Machine-learning estimates, not calculations

Within ML-r2SCAN+rVV10, cubic Si(100) covered by hexagonal FeSn(0001) (remark: this method failed a lab check: work of separation) is found to have an ideal work of separation (W_sep) of 2.84 J m-2.
Within ML-r2SCAN+rVV10, I41/a SrMoO4(001) on I41/a CaMoO4(001) is found to have an ideal work of separation (W_sep) of 1.36 J m-2.
Within ML-r2SCAN+rVV10, hexagonal TiB2(10-12) covered by orthorhombic FeAl6(100) is found to have an ideal work of separation (W_sep) of 3.39 J m-2.
Within ML-r2SCAN+rVV10, tetragonal AgTaF6(001) covered by hexagonal ZnO(10-10) is found to have an ideal work of separation (W_sep) of 0.81 J m-2.
Within ML-r2SCAN+rVV10, cubic La(111) covered by monoclinic TaTe2(20-1) is found to have an ideal work of separation (W_sep) of 1.99 J m-2.
Within ML-r2SCAN+rVV10, the CuZn(110)/cubic perovskite-structured SrVO3(110) interface (remark: this method has passed no lab check, and failed one on pairs that react) is found to have a separation work of 0.91 J m-2.
I41md TaP(001) on Fm-3m Au(110) was studied in ML-r2SCAN+rVV10, where its ideal work of separation (W_sep) equals 3.88 J m-2.
Within ML-r2SCAN+rVV10, Cu3Au-type NbIr3(100) covered by cubic Ti2C(100) is found to have an ideal work of separation (W_sep) of 4.83 J m-2.
hexagonal Pt2Ge(10-10) covered by A15 Cr3Si(100) was studied in ML-r2SCAN+rVV10, where its ideal work of separation (W_sep) equals 4.26 J m-2.
tetragonal BaTiO3(110) covered by cubic Co2MnGa(110) was studied in ML-r2SCAN+rVV10 (remark: this method failed a lab check: work of separation), where its ideal work of separation (W_sep) equals 1.65 J m-2.
I4/mmm NbPd3(101) on R-3c FeBO3(0001) was studied in ML-r2SCAN+rVV10 (remark: this method failed a lab check: work of separation), where its ideal work of separation (W_sep) equals 2.78 J m-2.
Within ML-r2SCAN+rVV10, β-Co(100) covered by hexagonal Pt2Ge(10-11) is found to have an ideal work of separation (W_sep) of 3.59 J m-2.
Within ML-r2SCAN+rVV10, tetragonal SnO(001) covered by cubic NaBr(100) is found to have an ideal work of separation (W_sep) of 0.2 J m-2.
rhombohedral InBO3(10-14) covered by rhombohedral CaGa2As2(10-14) was studied in ML-r2SCAN+rVV10, where its ideal work of separation (W_sep) equals 1.29 J m-2.
MgCu2-type YPt2(110) covered by cubic HoTl(100) was studied in ML-r2SCAN+rVV10, where its ideal work of separation (W_sep) equals 3.7 J m-2.
tetragonal Ta5Ge3(110) covered by hexagonal NiAs(10-10) was studied in ML-r2SCAN+rVV10, where its ideal work of separation (W_sep) equals 3.23 J m-2.
cubic YMg(100) covered by tetragonal Zr5Te4(100) was studied in ML-r2SCAN+rVV10, where its ideal work of separation (W_sep) equals 1.37 J m-2.
full-Heusler Co2MnSn(100) covered by pyrite-type PdSb2(100) was studied in ML-r2SCAN+rVV10, where its ideal work of separation (W_sep) equals 2.73 J m-2.
Within ML-r2SCAN+rVV10, P42/mnm FeF2(001) on P4/nmm PrOCl(001) is found to have an ideal work of separation (W_sep) of 0.6 J m-2.
Within ML-r2SCAN+rVV10, P-4m2 InGaAs2(100) [zincblende (110)] on F-43m InP(100) is found to have an ideal work of separation (W_sep) of 1.43 J m-2.
Within ML-r2SCAN+rVV10, CsCl-type TiRe(110) covered by tetragonal WSi2(110) is found to have an ideal work of separation (W_sep) of 5.31 J m-2.
orthorhombic NdBO3(101) covered by cubic V3Sb(100) was studied in ML-r2SCAN+rVV10 (remark: this method failed a lab check: work of separation), where its ideal work of separation (W_sep) equals 1.64 J m-2.
I41/amd Sn(110) on R-3m RbErS2(10-14) was studied in ML-r2SCAN+rVV10 (remark: this method failed a lab check: work of separation), where its ideal work of separation (W_sep) equals 0.5 J m-2.
P63/mmc CaIn2P2(0001) on P2/c ZnWO4(010) was studied in ML-r2SCAN+rVV10, where its ideal work of separation (W_sep) equals 1.01 J m-2.
Within ML-r2SCAN+rVV10, Pm-3m MgAu(111) on P42/mnm IrO2(100) is found to have an ideal work of separation (W_sep) of 2.69 J m-2.
Within ML-r2SCAN+rVV10, orthorhombic Cu3Sn(100) covered by hexagonal TaSi2(0001) is found to have an ideal work of separation (W_sep) of 2.93 J m-2.
monoclinic Ni3Sn4(100) covered by cubic Laves phase YRh2(100) was studied in ML-r2SCAN+rVV10, where its ideal work of separation (W_sep) equals 3.78 J m-2.
Within ML-r2SCAN+rVV10, tetragonal PdHg(110) covered by tetragonal TiH2(112) is found to have an ideal work of separation (W_sep) of 1.85 J m-2.
Within ML-r2SCAN+rVV10, rhombohedral NaHF2(01-12) covered by hexagonal Nb2GaC(0001) (remark: this method failed a lab check: work of separation) is found to have an ideal work of separation (W_sep) of 0.64 J m-2.
orthorhombic PdSi(101) covered by CsCl-type TiRe(100) was studied in ML-r2SCAN+rVV10, where its ideal work of separation (W_sep) equals 4.56 J m-2.
rhombohedral Ti5Al2C3(0001) covered by hexagonal close-packed Os(0001) was studied in ML-r2SCAN+rVV10, where its ideal work of separation (W_sep) equals 5.7 J m-2.
Within ML-r2SCAN+rVV10, the Co(0001)/Si-terminated A15-structured Mo3Si(110) interface (remark: this method has passed no lab check, and failed one on pairs that react) is found to have a separation work of 3.93 J m-2.